Neural-network predictions

Ba3Sr2Si2N6 in C2/c, Na on Sr's site by ML-HSE06 (remark: further charges may be stable) -> E(-/0) - E$_{VBM}$ 0.36 eV
Cs4KBa2PdF12 in Iba2, interstitial F by ML-HSE06 (remark: further charges may be stable) -> E(-/0) - E$_{VBM}$ 1.05 eV
Cu2ZnGeTe4 in I-4, Co on Zn's site by ML-HSE06 (remark: further charges may be stable) -> E(-/0) - E$_{VBM}$ 0.61 eV
MgBeSn$_{2}$Sb$_{4}$ in I-4, germanium-on-antimony substitution (GeSb) by ML-DD-RSH-CAM (remark: further charges may be stable) -> E(-/0) - E$_{VBM}$ 0.02 eV
KLi3S2 in P-3m1, Cr on Li's site by ML-r²SCAN+rVV10 with HSE06 band edges (remark: further charges may be stable) -> E(-/0) - E$_{VBM}$ 3.82 eV
BiSbTe3 in Pnma, Sn on Sb's site by ML-HSE06 (remark: further charges may be stable) -> E(-/0) - E$_{VBM}$ 0.06 eV
BaGa$_{2}$Ge$_{2}$O$_{8}$ in P2$_{1}$/c, platinum-on-germanium substitution (PtGe) by ML-HSE06 (remark: further charges may be stable) -> E(-/0) - E$_{VBM}$ 3.83 eV
MnSCN in R3m, native sulfur interstitial ($\mathrm{S_{i}}$) by ML-HSE06 (remark: further charges may be stable) -> E(-/0) - E$_{VBM}$ 1.60 eV